# Learned estimates of DFT results (not calculations)

When Ag₂GeO₃(001) (P2₁2₁2₁) on an AlN(112̄0) (P6₃mc) substrate is calculated with ML-r2SCAN+rVV10 (remark: this method failed a lab check), the work of separation W_sep is 2.5 J m-2.
We ran ML-GGA-PBEsol on the (101) surface of MgC [Pnma] and found that its γ_surf is 1.0 J m-2.
We ran ML-GGA-PBEsol on rhombohedral LaZr₂UC₄ [R3̄m] and found that its E_form is -0.5 eV atom⁻¹.
We ran ML-r2SCAN meta-GGA on orthorhombic Mg₂ZnW₃N₆ [Pnma] and found that its bulk modulus K is 275 GPa.
We ran ML-r2SCAN meta-GGA on orthorhombic Cu₂MgNiTe₂S₂(100) surface [Fmm2] and found that its γ_surf is 0.4 J m-2.
When a neutral As vacancy in SrHfAs2 [R3m] (As-rich) is calculated with ML-r2SCAN+rVV10, the formation enthalpy is 3.0 eV.
When tetragonal RhZn [P4/mmm] is calculated with ML-r2SCAN meta-GGA, the bulk resistivity at room temperature is 5 μΩ-cm.
We ran ML-r2SCAN+rVV10 with HSE06 band edges on CoAl(110) bonded to ScN(001) (rock salt structure) and found that its Schottky barrier to the conduction band is -0.1 eV.
When amorphous Al45Si33Y22 oxide is calculated with ML-r2SCAN meta-GGA (remark: a learned potential made the glass), the energy of formation per atom is -3.2 eV atom⁻¹.
When a-Hf₂₆.₇Si₇.₄Al₁.₁O₅₅.₁N₉.₇ is calculated with ML-r2SCAN with HSE06's shift (remark: a learned potential made the glass; this method failed a lab check), the estimated Eg (Tauc) is 4.4 eV.
When monoclinic Hg₂₁Ge₇H₂₄C₁₂N₁₆ [P2₁/c] is calculated with ML-r2SCAN+rVV10, the effective mass of holes is 0.9 m₀.
We ran ML-r2SCAN+rVV10 on tetragonal ordered Sr₀.₇₅Ca₀.₂₅Br₂ [P4/mmm] and found that its estimated energy gap is 4.8 eV.
We ran ML-r2SCAN meta-GGA on orthorhombic SrLaGdNbO₅N(100) surface [Imm2] and found that its ionisation energy is 4.4 eV.
We ran ML-r2SCAN meta-GGA on a neutral S-site vacancy in monoclinic Ba₁₀As₂S₇ [P2₁/c] (S-rich) and found that its formation enthalpy is 5.1 eV.
When β-Ga₂O₃/β-(Al₀.₇₅Ga₀.₂₅)₂O₃ on β-Al₀.₇₅Ga₁.₂₅O₃(2̄01) is calculated with an ML model of a dielectric-dependent hybrid + spin-orbit coupling (remark: this method failed a lab check), the band offset CBM(β-Al₁.₅Ga₀.₅O₃) − CBM(β-Ga₂O₃) is 1.3 eV.
When the (110) surface of ZnSiSb2 [I-42d] is calculated with ML-RPBE, the H adsorption energy (RPBE) is -0.1 eV.